Machine-learning estimates, not calculations

ML-estimated r2SCAN+rVV10 gives P63/mmc ZrNi3(10-11) on P63mc GaN(10-10) (remark: this method failed a lab check: work of separation) an ideal work of separation of 2.78 J/m².
ML-estimated r2SCAN+rVV10 predicts that Zr5Te4 (100) [I4/m] on top of zinc (0001) [P63/mmc] has an ideal work of separation of 0.52 J/m².
ML-estimated r2SCAN+rVV10 predicts that Fm-3m ThN(100) on Pnna GeAsSe(001) (remark: this method failed a lab check: work of separation) has an ideal work of separation of 1.58 J/m².
ML-estimated r2SCAN+rVV10 predicts that PtIn2 (111) [Fm-3m] on top of hafnium carbide (100) [Fm-3m] has an ideal work of separation of 1.37 J/m².
ML-estimated r2SCAN+rVV10 gives tin (100) [I41/amd] on top of Mg2PN3 (100) [Cmc21] (remark: this method failed a lab check: work of separation) an ideal work of separation of 0.75 J/m².
ML-estimated r2SCAN+rVV10 predicts that terbium monotelluride (100) [Fm-3m] on top of CaTi2O4 (021) [Cmcm] has an ideal work of separation of 1.68 J/m².
ML-estimated r2SCAN+rVV10 gives Zr(0001) on RuB2(210) (ruthenium diboride structure) (remark: this method has passed no lab check, and failed one on pairs that react) an ideal work of separation of 4.66 J/m².
ML-estimated r2SCAN+rVV10 predicts that copper (111) [Fm-3m] on top of yttrium niobate (010) [C2/c] (remark: this method failed a lab check: work of separation) has an ideal work of separation of 0.65 J/m².
ML-estimated r2SCAN+rVV10 predicts that R-3m HgIn(10-14) on P42/mnm MoO2(101) has an ideal work of separation of 1.25 J/m².
ML-estimated r2SCAN+rVV10 predicts that Pm-3m SrTl(111) on Fm-3m SrF2(110) (remark: this method failed a lab check: work of separation) has an ideal work of separation of 0.62 J/m².
ML-estimated r2SCAN+rVV10 gives I-42m V3S(101) on P63/mmc Ru(0001) an ideal work of separation of 4.44 J/m².
ML-estimated r2SCAN+rVV10 predicts that scandium dodecaboride (111) [Fm-3m] on top of molybdenum trioxide (100) [Pnma] (remark: this method failed a lab check: work of separation) has an ideal work of separation of 1.87 J/m².
ML-estimated r2SCAN+rVV10 gives NbIr3 (100) [Pm-3m] on top of scandium monosilicide (001) [Cmcm] an ideal work of separation of 4.85 J/m².
ML-estimated r2SCAN+rVV10 gives Fm-3m NdSe(100) on I4/mcm Mo2B(211) an ideal work of separation of 2.28 J/m².
ML-estimated r2SCAN+rVV10 gives lutetium monosulfide (100) [Fm-3m] on top of pentaniobium trisilicide (110) [I4/mcm] an ideal work of separation of 2.13 J/m².
ML-estimated r2SCAN+rVV10 gives silver gallium telluride (110) [I-42d] on top of indium monosulfide (010) [Pnnm] an ideal work of separation of 0.56 J/m².